Rough figures, taken from calculations and perturbed at random

wurtzite GaN, F atom occupying a N site beside a F atom occupying a N site
functional: approximate HSE06
location of ε(+4/+2) above the valence band edge: 1.7 eV

beta-Ga2O3 (C2/m), nearest-neighbor pair of titanium replacing a gallium atom and chlorine replacing an oxygen atom
functional: approximate HSE06
E(+2/+1) − E_VBM: 3.45 eV

α-Al2O3 (R-3c), C in place of one Al atom next to C on the O site
functional: approximate HSE06
remark: C_Al–C_O(+5) may not be converged; the host may rearrange around C_Al–C_O(+4); the host may rearrange around C_Al–C_O(+5); a level of C_Al–C_O may be missing
+5/+4 ionization level above the VBM: 0.96 eV

HfZrO4 (Pc), substitutional yttrium on the hafnium sublattice, an ordered alloy
functional: approximate HSE06
ε(0/-1) referenced to the valence band edge: 0.05 eV

wurtzite ZnO, S occupying one O site next to N on the O sublattice
functional: approximate HSE06
remark: N_O–S_O(+4) may not be converged; N_O–S_O can rearrange into a lower defect
+4/+3 thermodynamic level (from VBM): 0.89 eV

β-Si3N4 (P63/m), O on the N sublattice as a nearest neighbour of Si substituting for N
functional: approximate HSE06
energy of the 0/-1 transition above the valence band top: 3.46 eV

wurtzite AlN, Al vacancy paired with interstitial H
functional: approximate HSE06
ε(-1/-2) above the valence band maximum: 2.75 eV

monoclinic HfO2, S on O's site next to interstitial N
functional: approximate HSE06
remark: S_O–N_i(-1) can rearrange into a lower defect; S_O–N_i(-3) may not be converged; S_O–N_i can rearrange into a lower defect; a level of S_O–N_i may be missing
(-1/-3) level measured from the valence band maximum: 3.4 eV

quartz (SiO2) (P3221), N_O substitution beside Al replacing a Si atom
functional: approximate HSE06
transition level above valence band (-1/-2): 5.9 eV

orthorhombic Si2N2O, interstitial H next to interstitial H
functional: approximate HSE06
transition level above valence band (+2/0): 2.47 eV

bixbyite In2O3 (Ia-3), W on In's site next to Zr on In's site
functional: approximate HSE06
position of the +4/+3 level above the VBM: 1.83 eV

4H-SiC, vacant Si site in the first coordination shell of F occupying one C site
functional: approximate HSE06
ε(+2/+1) above the valence band maximum: 0.27 eV

monoclinic ZrO2 (P21/c), Sc_Zr substitutional defect in the first coordination shell of substitutional Sc on the Zr site
functional: approximate HSE06
ε(0/-2) − E_V: 1.12 eV

h-BN, N on B's site
functional: approximate HSE06
remark: N_B(+2) may not be converged
transition level above valence band (+2/+1): 0.31 eV

hexagonal La2O3, F_O-Ge_La complex
functional: approximate HSE06
transition level above valence band (+2/0): 3.07 eV

rutile SnO2, F on O's site next to Sb on Sn's site
functional: approximate HSE06
remark: at or just beyond a band edge in HSE06
+2/0 level, VBM-referenced: 2.53 eV